Machine-learning estimates, not calculations

With ML-predicted DFT-HSE06, we obtain for Te on O's site next to a vacancy of O in alpha-Al2O3 [R-3c] a binding energy of the complex for Te(O)^× + Vac(O)′ → (Te(O)-Vac(O))′ (> 0 is attractive) of 1.68 eV.
Calculations on the vacancy-beryllium pair (Vac(Hf)–Be(Hf)) in HfO2 [#29] with ML-estimated DFT-HSE06 yield a binding energy of the complex for Be(Hf)′′ + Vac(Hf)^× → (Be(Hf)-Vac(Hf))′′ (> 0 is attractive) of 1.23 eV.